Predictions of a model fitted to DFT (not simulated directly):

When SrAg₈S₅ (P2₁/m) is calculated with ML-r²SCAN, the hole effective mass is 0.8 mₑ.